Machine-learning estimates, not calculations

Cmcm ScSi(001) on P6/mmm NbAu2(10-10); estimated r2SCAN+rVV10; W_sep: 3.4 J m⁻²
orthorhombic Ru₅Si₃ (100)/body-centered cubic Mo (110) junction; estimated r2SCAN+rVV10; W_sep: 5.3 J m⁻²
Pm-3m K3AuO(110) on Fm-3m ZrO2(110); estimated r2SCAN+rVV10; W_sep: 1.4 J m⁻²
Ca (111)–SrO-terminated SrTiO₃ (001) interface; estimated r2SCAN+rVV10 (remark: this method failed a lab check: a work of adhesion's change between two substrates); W_sep: 0.6 J m⁻²
face-centered cubic Pt (111)/cubic K₂PdCl₆ (111) junction; estimated r2SCAN+rVV10 (remark: this method failed a lab check: work of separation); W_sep: 1 J m⁻²
tetragonal Nb₅Se₄ (110)/face-centered cubic Pb (110) junction; estimated r2SCAN+rVV10; W_sep: 0.7 J m⁻²
orthorhombic ScSi (010)/TaN (112̄0) (P6̄m2) junction; estimated r2SCAN+rVV10; W_sep: 2.8 J m⁻²
rhombohedral Ni₃Se₂ (011̄2)/hexagonal Nb₃S₄ (101̄0) junction; estimated r2SCAN+rVV10; W_sep: 1.2 J m⁻²
rhombohedral perovskite LaCuO₃ (101̄4)/rhombohedral LaAlO₃ (112̄0) junction; estimated r2SCAN+rVV10 (remark: this method failed a lab check: work of separation); W_sep: 3.2 J m⁻²
Cr (110)–ZrSi (210) interface; estimated r2SCAN+rVV10 (remark: this method has passed no lab check, and failed one on pairs that react); W_sep: 3.4 J m⁻²
rhombohedral MnTiO₃ (011̄2)/cubic BeSe (110) junction; estimated r2SCAN+rVV10; W_sep: 1.1 J m⁻²
monoclinic TaSe₃ (001)/cubic V₃Sb (110) junction; estimated r2SCAN+rVV10; W_sep: 3.3 J m⁻²
Nb(110) on TiSi(110) (FeB structure); estimated r2SCAN+rVV10 (remark: this method has passed no lab check, and failed one on pairs that react); W_sep: 3.5 J m⁻²
Pm-3m SrMg(100) on Pm-3m LaZn(110); estimated r2SCAN+rVV10; W_sep: 1.5 J m⁻²
AgMg (110)–YVO₄ (100) interface; estimated r2SCAN+rVV10 (remark: this method failed a lab check: a work of adhesion's change between two substrates); W_sep: 0.7 J m⁻²
Cmcm Hf3AlN(001) on P63/mmc Zr(10-10); estimated r2SCAN+rVV10; W_sep: 3.7 J m⁻²
orthorhombic AuSn₄ (010)/hexagonal Nb₂AlC (0001) junction; estimated r2SCAN+rVV10; W_sep: 3.4 J m⁻²
rhombohedral KBrO₃ (112̄0)/cubic KCl (100) junction; estimated r2SCAN+rVV10; W_sep: 0.2 J m⁻²
Cmcm Sr2Ta2O7(010) on Cmcm KCuO2(110); estimated r2SCAN+rVV10; W_sep: 0.7 J m⁻²
orthorhombic PbO (100)/tetragonal MgF₂ (110) junction; estimated r2SCAN+rVV10; W_sep: 0.3 J m⁻²
hexagonal Tb (0001)/tetragonal Mo₅Si₃ (110) junction; estimated r2SCAN+rVV10; W_sep: 3.7 J m⁻²
Pm-3m ErMg(100) on Immm LiC(011); estimated r2SCAN+rVV10 (remark: this method failed a lab check: work of separation); W_sep: 1.3 J m⁻²
tetragonal CuAlS₂ (110)/orthorhombic GdAlO₃ (001) junction; estimated r2SCAN+rVV10; W_sep: 1.8 J m⁻²
cubic Nb₃Pt (100)/cubic Nb₃Sn (110) junction; estimated r2SCAN+rVV10; W_sep: 4.7 J m⁻²
orthorhombic TaNi₃ (010)/cubic BP (110) junction; estimated r2SCAN+rVV10 (remark: this method failed a lab check: work of separation); W_sep: 3.8 J m⁻²
hexagonal Re (0001)/pyrochlore Bi₂Ru₂O₇ (110) junction; estimated r2SCAN+rVV10; W_sep: 3.3 J m⁻²
P63mc MoN(11-20) on Pm-3m CoAl(110); estimated r2SCAN+rVV10; W_sep: 3.3 J m⁻²
orthorhombic YSi (010)/tetragonal ZrH₂ (101) junction; estimated r2SCAN+rVV10; W_sep: 1.5 J m⁻²
L12 NbRh₃ (100)/cubic CsF (100) junction; estimated r2SCAN+rVV10 (remark: this method failed a lab check: work of separation); W_sep: 0.6 J m⁻²
body-centered cubic Nb (110)/tetragonal Hf₂Si (101) junction; estimated r2SCAN+rVV10; W_sep: 3.8 J m⁻²
cubic Ar (100)/cubic antiperovskite Na₃OCl (110) junction; estimated r2SCAN+rVV10; W_sep: 0.1 J m⁻²
full-Heusler Co₂MnAl (100)/cubic BaSnO₃ (110) junction; estimated r2SCAN+rVV10 (remark: this method failed a lab check: work of separation); W_sep: 2.6 J m⁻²